Estimated by a model fitted to DFT

Within ML-predicted r2SCAN+rVV10, P63/mmc Cd(10-10) on Pnma IrSi(010) is found to have a work per unit area to separate the interface into two free surfaces of 2.35 J/m2.
orthorhombic SnWO4(010) with a cubic CoSi2(111) overlayer was studied in ML-predicted r2SCAN+rVV10 (remark: this method failed a lab check: work of separation), where its work per unit area to separate the interface into two free surfaces equals 0.53 J/m2.
P6/mmm HfB2(0001) on F-43m InP(111)B was studied in ML-predicted r2SCAN+rVV10 (remark: this method failed a lab check: work of separation), where its work per unit area to separate the interface into two free surfaces equals 3.61 J/m2.
NaCl-type GdSb(100) with a hexagonal Ta2AlC(0001) overlayer was studied in ML-predicted r2SCAN+rVV10, where its work per unit area to separate the interface into two free surfaces equals 3.11 J/m2.
Im-3m Nb(110) on Pnnm Zr2Se(010) was studied in ML-predicted r2SCAN+rVV10, where its work per unit area to separate the interface into two free surfaces equals 3.38 J/m2.
tetragonal Zr5Te4(110) with a C11b TaNi2(110) overlayer was studied in ML-predicted r2SCAN+rVV10, where its work per unit area to separate the interface into two free surfaces equals 1.95 J/m2.
rhombohedral RbTmO2(10-14) with an α-Ga(100) overlayer was studied in ML-predicted r2SCAN+rVV10 (remark: this method failed a lab check: work of separation), where its work per unit area to separate the interface into two free surfaces equals 0.84 J/m2.
Within ML-predicted r2SCAN+rVV10, 4H SiC(11-20) with a λ-LaBO3(101) overlayer is found to have a work per unit area to separate the interface into two free surfaces of 1.09 J/m2.
I4/mcm Co2B(110) on Pm-3m LaSn3(100) was studied in ML-predicted r2SCAN+rVV10, where its work per unit area to separate the interface into two free surfaces equals 3.74 J/m2.
Within ML-predicted r2SCAN+rVV10, tetragonal AgInS2(101) with an orthorhombic PtSi(101) overlayer (remark: this method failed a lab check: work of separation) is found to have a work per unit area to separate the interface into two free surfaces of 1.21 J/m2.
rhombohedral Sb(01-15) with an orthorhombic YGe3(010) overlayer was studied in ML-predicted r2SCAN+rVV10, where its work per unit area to separate the interface into two free surfaces equals 1.55 J/m2.
Within ML-predicted r2SCAN+rVV10, hexagonal Cd(10-11) with a body-centered cubic Na(111) overlayer is found to have a work per unit area to separate the interface into two free surfaces of 0.98 J/m2.